Estimates, from a fitted model

Columns: ML-estimated highest phonon frequency ω_max [meV]; ML-estimated bulk modulus [GPa]; ML-estimated Debye temperature [kelvin]
Lu0.8Sc0.2F3, 71.0, 90, 351
CeCuO3, 76.8, 130, 399
Cu2.7Ag0.3N, 77.5, 110, 303
InAu (space group C2/m), 19.0, 80, 156
CVO4, 196, 56, 503
Be0.32Mg0.68O, 96.2, 170, 924
CsFO3Se, 114, 15, 168
La2Li2Sn3, 37.8, 54, 266
GaPSZn, 47.6, 80, 382
O4SiTi, 129, 170, 727
LiPSO, 119, 25, 312
ScAgSe2, 30.5, 61, 216
SSiZn, 57.1, 68, 399
O14Ru2Zr5, 95.8, 200, 522
NdCS2N, 215, 49, 267
TbAg3Bi2O6 (space group P21/c), 74.5, 69, 223
AgAl0.3Ga0.7O2, 87.9, 170, 402
MgZr0.6Hf0.4F6, 83.7, 62, 421
AuCl4Cs, 46.4, 12, 111
AgBa2Sn3, 20.1, 39, 203
ZnC1.94Hf0.06N2, 276, 32, 248
Ca2SnMoO6, 92.4, 160, 531
Mn3Ge2Te6, 33.4, 28, 156
La2MgS6Sn, 45.7, 71, 297